Ba2 Ce2 O5 (Pbam) | ML-r²SCAN shifted to the HSE06 gap | direct optical absorption coefficient α at λ = 589 nm: 0.3 per μm
C2 F6 O6 Te2 Zn1 (R-3) | ML-r²SCAN+rVV10 shifted to the HSE06 gap | direct optical absorption coefficient α at λ = 589 nm: 0.0 per μm
Cl2 Ge16 H10 O4 Sb2 (P21/c) | ML-r²SCAN+rVV10 shifted to the HSE06 gap | direct optical absorption coefficient α at λ = 589 nm: 3.5 per μm
Li2FeMo2O8 (P-1) | ML-r²SCAN+U shifted to the HSE06 gap | direct optical absorption coefficient α at λ = 589 nm: 0.1 per μm